Machine-learning estimates, not calculations

compound & symmetry & system & theory & remark & +1/0 ionization level above the VBM [eV] \\
\hline
monoclinic HfO2 & P21/c & boron on the hafnium site paired with an extra, interstitial copper atom & ML-HSE06 & shallow levels aren't counted & 2.81 \\